Ba3ZnTiMoO9 (space group P3m1)
functional: ML-r2SCANh
ε∞: 4.61

AgCoO2(0001)/YCuO2(11-20), coincidence cell 2
functional: ML-r2SCAN+rVV10 with HSE06 band edges
band offset VBM(AgCoO2) − VBM(YCuO2): 0.50 eV

orthorhombic LaY7O12 (space group I212121, orthorhombic)
functional: ML-DFT (r2SCAN)
remark: without LO-TO splitting
highest-frequency Γ mode without LO–TO splitting: 584 cm-1

Te in Al at 700 K
functional: ML-DFT (r2SCAN)
grain boundary segregation free energy: -1.08 eV